Output of a DFT surrogate for materials that may not exist (not simulated directly).

compound	symmetry	case	functional	remark	result
BeRb2SiTe2Se2	C2/c, No. 15	vacancy on the Se sublattice, at the chemical potential limit most favorable to the defect	ML-r2SCAN+rVV10 with HSE06 band edges	further charges may be stable	formation energy with the Fermi level at midgap 1.42 eV
NbS	Pnma	-	ML-PBEsol	-	compression modulus 178 GPa
V2Fe3Co2Ni15	Pm-3m	-	ML-PBEsol	-	G 107 GPa
TiZr5Ba2Ra4O18	C2/c, No. 15	-	ML-r²SCAN	-	high-frequency dielectric constant ε∞ 4.80
amorphous Sb21Ge19Se36Te24	-	-	ML-r2SCAN+rVV10	a learned potential made the glass	Young's modulus E 20.0 GPa
amorphous Si42Al31La27 oxynitride with 50% N	-	-	ML-r2SCAN+rVV10	a learned potential made the glass	formation energy E_f -2.30 eV atom⁻¹
largely disordered Ca3Mo on an a-HfO2 substrate	-	-	ML-r²SCAN	a learned potential made the glass	work per unit area to separate the interface without relaxation 3.42 J m-2
Ca2RuO4	P21/c	Ca and Ru on each other's sites, charge: 0	ML-r²SCAN	-	ΔE for site exchange of a nearby atom pair 2.92 eV
Zr4IrRu3Rh5Pb3	Pmmm	-	ML-r²SCAN	-	formation energy per atom -0.56 eV atom⁻¹
amorphous Si59Zn29Zr12 oxide	-	-	ML-r2SCAN+rVV10	a learned potential made the glass	Young's modulus E 72 GPa
Hg6In2Y	P-3m1, No. 164	-	ML-PBEsol	-	G 9.0 GPa
BaAg3MgSe	P-6m2	(10-10) surface	ML-r²SCAN	-	surface energy 0.57 J m-2
Al8W4La (110)	I4/mmm, No. 139	-	ML-r²SCAN	-	vacuum work function 3.80 eV
RhSb on an a-Al2O3 substrate, interfacial oxygen 2 nm⁻²	-	-	ML-r²SCAN	a learned potential made the glass; this method failed a lab check	EWF 5.21 eV
LaInO3 (lanthanum indium oxide)	Ibca, No. 73	-	ML-r2SCAN+rVV10	-	formation energy per atom -2.79 eV atom⁻¹
face-centered cubic Pt(111) contact to A-Nd2O3(0001), coincidence cell 2	-	-	ML-r2SCAN+rVV10 with HSE06 band edges	this method failed a lab check; 4f levels left out	n-type Schottky barrier 3.07 eV
NaV3O6	P-1	-	ML-r²SCAN	-	valence-band hole effective mass 4.0 mₑ
amorphous Co53B22Hf25	-	-	ML-r²SCAN	a learned potential made the glass	formation energy E_f -0.22 eV atom⁻¹
ZnB2Se4	I-4, No. 82	-	ML-r2SCAN+rVV10	-	compression modulus 72 GPa
CrSi5O15	P2_1/m, No. 11	-	ML-HSE06	-	predicted E_gap 2.86 eV
MgSc3N	Imma, No. 74	-	ML-r²SCAN	-	predicted E_gap 0.00 eV
film of a-Hf0.6Al0.4O1.31N0.33 on GaN	-	-	ML-r2SCAN with hybrid band edges	a learned potential made the glass; this method failed a lab check	conduction band offset (Hf0.6Al0.4O1.31N0.33 relative to GaN) 1.61 eV
tetragonal ZrH2(101) contact to orthorhombic KAuO2(001)	-	-	ML-r2SCAN+rVV10 with HSE06 band edges	this method failed a lab check	n-type Schottky barrier 2.02 eV
rutile-structured GeO2(110) with an Al(111) overlayer	-	-	ML-r2SCAN+rVV10	this method failed a lab check	interfacial work of separation 1.56 J m-2